Calculated results with some random noise added

formula	space group	case	method	remark	result
Si	-	gold on a lattice site neighboring sulfur on a lattice site	approximate HSE	-	binding energy (positive if they attract) (Au_Si(0) + S_Si(+1) → Au_Si–S_Si(+1)) 1.89 eV
GaN	-	substitutional calcium on the gallium site neighboring substitutional lithium on the gallium site	approximate HSE	-	binding energy (positive if they attract) (Ca_Ga(-1) + Li_Ga(-2) → Ca_Ga–Li_Ga(-3)) -1.2 eV
monoclinic HfO2	P21/c	Lu on Hf's site next to interstitial F	approximate HSE	Lu_Hf–F_i(0) can rearrange into a lower defect; the host may rearrange around Lu_Hf–F_i(0); the host may rearrange around Lu_Hf–F_i(-1); Lu_Hf–F_i can rearrange into a lower defect	transition level above valence band (0/-1) 0.84 eV
bixbyite In₂O₃	-	substitutional zinc on the indium site neighboring the hydrogen interstitial	approximate HSE	-	binding energy (positive if they attract) (Zn_In(0) + H_i(+1) → Zn_In–H_i(+1)) 0.11 eV